Estimates, from a fitted model

Columns: ML-estimated band gap [eV]; ML-estimated Debye temperature Θ_D [K]; ML-estimated thermal conductivity [W/(m K)]; ML-estimated bulk modulus [GPa]; ML-estimated dielectric constant
Sr2Dy2Sb10I2O19 2.66 244 1.25 45.5 15
Rb2Cu(CO3)2 2.98 260 1.87 30.8 5.2
BaHgSn0.08Ge0.92Se4 2.39 168 0.53 29.8 12
Ba2BiInTe5 1.18 160 0.475 31.7 25
hexagonal AlS2Tl (P6_3/mmc) 2.68 204 1.14 34.3 27
K3Nb2PS11 2.11 220 1.06 18.7 9
Sr2Tl4Sn2S7 1.91 175 0.62 28.0 24
RbLiSe0.8S0.2 3.22 232 1.37 24.4 8
Sm3Lu2Ag3S9 2.18 237 1.02 66 16
K2Cd0.03Te2Hg0.97 1.90 129 0.53 16.6 9
Fe0.17ZrO0.3Se1.7 0.62 252 1.62 66 25
Dy6C8O25 6.33 416 2.83 105 9
Au2Cl17Lu3Rb2 2.38 141 0.90 15.3 6.1
CaTa2V2O11 2.61 391 2.69 85 21
TiYFeO4Cl 1.72 401 2.35 92 14
YbMg2Bi1.8Sb0.2 0.24 198 2.46 38.6 19